Properties predicted by machine learning for possibly hypothetical materials (not first-principles results):

Task: estimate the ML-r2SCAN+rVV10 with HSE06 band edges result for monolayer GaTe on Td-MoTe2 (remark: this method failed a lab check).
Answer: n-type Schottky barrier height 1.21 eV

Q: What does ML-r2SCAN+rVV10 with HSE06 band edges give for single-layer GeSe supported on NiAl(110) (remark: this method failed a lab check)?
A: The n-type Schottky barrier height is 1.04 eV.

Task: estimate the ML-r2SCAN+rVV10 with HSE06 band edges result for single-layer ZrNCl supported on ZrC(100) (remark: this method failed a lab check).
Answer: n-type Schottky barrier height 0.05 eV

Task: estimate the ML-r2SCAN+rVV10 with HSE06 band edges result for single-layer GaSe supported on Bi(01-12) (remark: this method failed a lab check).
Answer: n-type Schottky barrier height 0.80 eV

Task: estimate the ML-r2SCAN+rVV10 with HSE06 band edges result for single-layer Bi<sub>2</sub>Te<sub>3</sub> supported on TaSe<sub>2</sub> (remark: this method failed a lab check).
Answer: n-type Schottky barrier height 0.32 eV

Q: What does ML-r2SCAN+rVV10 with HSE06 band edges give for monolayer BiOI on 1T-TaS2 (remark: this method failed a lab check)?
A: The n-type Schottky barrier height is 0.45 eV.

Q: What does ML-r2SCAN+rVV10 with HSE06 band edges give for single-layer SnO supported on Ti<sub>3</sub>C<sub>2</sub>Cl<sub>2</sub> (remark: this method failed a lab check)?
A: The n-type Schottky barrier height is 2.50 eV.

Task: estimate the ML-r2SCAN+rVV10 with HSE06 band edges result for monolayer ZrS3 on Y(10-10) (remark: this method failed a lab check).
Answer: n-type Schottky barrier height -0.04 eV

Task: estimate the ML-r2SCAN+rVV10 with HSE06 band edges result for monolayer InSe on HfTe2 (remark: this method failed a lab check).
Answer: n-type Schottky barrier height 0.81 eV

Task: estimate the ML-r2SCAN+rVV10 with HSE06 band edges result for single-layer PtSe<sub>2</sub> supported on Al(110) (remark: this method failed a lab check).
Answer: n-type Schottky barrier height 0.86 eV

Q: What does ML-r2SCAN+rVV10 with HSE06 band edges give for monolayer α-In2Se3 (tetrahedral In down) on Cu(100) (remark: this method failed a lab check)?
A: The n-type Schottky barrier height is 0.21 eV.

Q: What does ML-r2SCAN+rVV10 with HSE06 band edges give for single-layer InSe supported on Tl(0001) (remark: this method failed a lab check)?
A: The n-type Schottky barrier height is 0.04 eV.

Q: What does ML-r2SCAN+rVV10 with HSE06 band edges give for monolayer phosphorene on Y(0001) (remark: this method failed a lab check)?
A: The n-type Schottky barrier height is 0.70 eV.

Q: What does ML-r2SCAN+rVV10 with HSE06 band edges give for single-layer MoTe<sub>2</sub> supported on Td-WTe<sub>2</sub> (remark: this method failed a lab check)?
A: The n-type Schottky barrier height is 0.97 eV.

Q: What does ML-r2SCAN+rVV10 with HSE06 band edges give for monolayer α-In2Se3 (octahedral In down) on MoSi2(110) (remark: this method failed a lab check)?
A: The n-type Schottky barrier height is -0.52 eV.

Q: What does ML-r2SCAN+rVV10 with HSE06 band edges give for single-layer SnO supported on RuAl(110) (remark: this method failed a lab check)?
A: The n-type Schottky barrier height is 1.87 eV.

Q: What does ML-r2SCAN+rVV10 with HSE06 band edges give for single-layer GaSe supported on PtTe (remark: this method failed a lab check)?
A: The n-type Schottky barrier height is 1.36 eV.

Q: What does ML-r2SCAN+rVV10 with HSE06 band edges give for single-layer InSe supported on Ru(10-10) (remark: this method failed a lab check)?
A: The n-type Schottky barrier height is 1.02 eV.

Q: What does ML-r2SCAN+rVV10 with HSE06 band edges give for single-layer BiOI supported on ZrSiTe (remark: this method failed a lab check)?
A: The n-type Schottky barrier height is 0.10 eV.

Task: estimate the ML-r2SCAN+rVV10 with HSE06 band edges result for single-layer SnS<sub>2</sub> supported on Mg(0001) (remark: this method failed a lab check).
Answer: n-type Schottky barrier height 0.50 eV

Q: What does ML-r2SCAN+rVV10 with HSE06 band edges give for monolayer MoSi2N4 on Cr(110) (remark: this method failed a lab check)?
A: The n-type Schottky barrier height is 0.02 eV.

Task: estimate the ML-r2SCAN+rVV10 with HSE06 band edges result for single-layer PbI<sub>2</sub> supported on RuO<sub>2</sub>(110) (remark: this method failed a lab check).
Answer: n-type Schottky barrier height 1.17 eV

Q: What does ML-r2SCAN+rVV10 with HSE06 band edges give for monolayer Bi2Se3 on Ta(110) (remark: this method failed a lab check)?
A: The n-type Schottky barrier height is -0.37 eV.

Task: estimate the ML-r2SCAN+rVV10 with HSE06 band edges result for single-layer arsenene supported on Bi(01-12) (remark: this method failed a lab check).
Answer: n-type Schottky barrier height 0.70 eV